A fitted model's guesses for real and hypothetical materials (not simulated directly).

[ML-r²SCAN+rVV10] KGaHf2O6 in P1, No. 1: shear modulus = 51 GPa
[ML-r2SCAN meta-GGA] Ti6MnGa2 in P-62m, No. 189: shear modulus = 62 GPa
[ML-r2SCAN meta-GGA] Ac8ScTi3Ru4O24 in P-1, No. 2: shear modulus = 71 GPa
[ML-r²SCAN+U] Ho2GeMnO6 in P2_1/c, No. 14: shear modulus = 82 GPa
[ML-r2SCAN meta-GGA] Zn6InAu in P4/mmm, No. 123: shear modulus = 17 GPa
[ML-r2SCAN meta-GGA] TaNbCr2Si4 in P2_1, No. 4: shear modulus = 125 GPa
[ML-r2SCAN meta-GGA] Mo6CoIr in Pm-3: shear modulus = 125 GPa
[ML-GGA-PBEsol] NiGe2SiSe7 in P1: shear modulus = 15 GPa